Within ML-r²SCAN+rVV10 with HSE06 band edges, BaSrTi₂O₆(110) (I4mm) [perovskite (100)] covered by LaOCl(001) (P4/nmm) is found to have a ΔE_v (LaOCl relative to BaSrTi₂O₆) of -1.7 eV. BaAl₂O₄(0001) (P6₃22) covered by SrGa₄O₇(110) (C2/c) was studied in ML-r²SCAN+rVV10 with HSE06 band edges, where its ΔE_v (SrGa₄O₇ relative to BaAl₂O₄) equals 0.1 eV. Within ML-r²SCAN+rVV10 with HSE06 band edges, MgO₂H₂(0001) (P3̄m1) covered by Ag₃PSe₄(010) (Pmn2₁) is found to have a ΔE_v (Ag₃PSe₄ relative to MgO₂H₂) of 0.0 eV. CaF₂(111) (Fm3̄m) covered by Ag₂ZnSnS₄(001) (I4̄2m) was studied in ML-r²SCAN+rVV10 with HSE06 band edges, where its ΔE_v (Ag₂ZnSnS₄ relative to CaF₂) equals 4.5 eV. Within ML-r²SCAN+rVV10 with HSE06 band edges, Cmc21 Ge2ON2(110) on F-43m GaAs(100), fit 2 is found to have a ΔE_v (Ge₂ON₂ relative to GaAs) of -2.3 eV. Within ML-r²SCAN+rVV10 with HSE06 band edges, MgH₂(100) (P4₂/mnm) covered by MnF₂(100) (P4₂/mnm) is found to have a ΔE_v (MnF₂ relative to MgH₂) of 0.1 eV. DyCl₃(021) (Cmcm) covered by La₃TaO₇(110) (Cmcm) was studied in ML-r²SCAN+rVV10 with HSE06 band edges (remark: 4f levels left out), where its ΔE_v (La₃TaO₇ relative to DyCl₃) equals 1.0 eV. Fm-3m GeTe(100) on Pnma Sr3GeO(010) was studied in ML-r²SCAN+rVV10 with HSE06 band edges, where its ΔE_v (GeTe relative to Sr₃GeO) equals -0.3 eV. InS(010) (Pnnm) covered by NaI(100) (Fm3̄m) was studied in ML-r²SCAN+rVV10 with HSE06 band edges, where its ΔE_v (NaI relative to InS) equals -0.6 eV. Within ML-r²SCAN+rVV10 with HSE06 band edges, PrOI(001) (P4/nmm) covered by HfO₂(101) (P4₂/nmc) (remark: 4f levels left out) is found to have a ΔE_v (HfO₂ relative to PrOI) of -1.1 eV. Pnma MoO3(100) on F-43m SiC(110) was studied in ML-r²SCAN+rVV10 with HSE06 band edges, where its ΔE_v (MoO₃ relative to SiC) equals -1.6 eV. P42/ncm AuBr(001) on F-43m GaAs(100) was studied in ML-r²SCAN+rVV10 with HSE06 band edges, where its ΔE_v (AuBr relative to GaAs) equals -1.4 eV.